Ag(001) on SrMoO4(001) (scheelite structure) | ML-r2SCAN+rVV10 with HSE06 band edges | electron barrier: 0.81 eV
RuAl(110) on GaPO4(01−12) (berlinite structure) | ML-r2SCAN+rVV10 with HSE06 band edges | electron barrier: 2.45 eV
platinum (001) coating on sodium chloride (001) | ML-r2SCAN+rVV10 with HSE06 band edges | electron barrier: 3.37 eV
zinc (0001) coating on brookite-structured titanium dioxide (001) | ML-r2SCAN+rVV10 with HSE06 band edges | electron barrier: 0.42 eV
iridium (111) coating on K-terminated potassium magnesium fluoride (001) | ML-r2SCAN+rVV10 with HSE06 band edges | electron barrier: 6.16 eV
Pt(001) on HfGeO4(001) (scheelite structure) | ML-r2SCAN+rVV10 with HSE06 band edges | electron barrier: 2.46 eV
rhodium (111) coating on tantalum pentoxide (100) | ML-r2SCAN+rVV10 with HSE06 band edges | electron barrier: 1.21 eV
osmium (0001) coating on yttrium orthovanadate (100) | ML-r2SCAN+rVV10 with HSE06 band edges | electron barrier: 0.59 eV
Mo(110) on Sn-ended SrSnO3(010) (orthorhombic perovskite structure) | ML-r2SCAN+rVV10 with HSE06 band edges | electron barrier: 0.22 eV
indium (101) coating on calcium molybdate (112) | ML-r2SCAN+rVV10 with HSE06 band edges | electron barrier: 0.54 eV
rhodium (001) coating on tantalum pentoxide (100) | ML-r2SCAN+rVV10 with HSE06 band edges | electron barrier: 1.36 eV
nickel monoaluminide (110) coating on antimony trioxide (100) | ML-r2SCAN+rVV10 with HSE06 band edges | electron barrier: 1.14 eV